compound  symmetry  system  method  remark  result
(01-12) AlInS5Zn2 surface  P3m1, No. 156  from the bulk band edges  ML-HSE06 hybrid DFT  -  valence band maximum below the vacuum level 6.29 eV
AcVC2  Amm2  -  ML-DFT (PBEsol)  -  estimated band gap 0.00 eV
Na2BaZrH8  I-4  -  ML-r2SCAN meta-GGA  -  formation energy from the elements -0.42 eV per atom
amorphous As51La49 oxide  -  -  ML-r2SCAN meta-GGA  a learned potential made the glass  formation energy -2.79 eV per atom